Estimated by a model fitted to DFT

## β-W(111)/D03 Fe$_{3}$Si(111) stack
estimated r²SCAN+rVV10 results
work of interfacial separation: 6.79 J/m^2

## tetragonal CrO$_{2}$(101)/orthorhombic SrCaGe(100) stack
estimated r²SCAN+rVV10 results
remark: this method failed a lab check: work of separation
work of interfacial separation: 2.67 J/m^2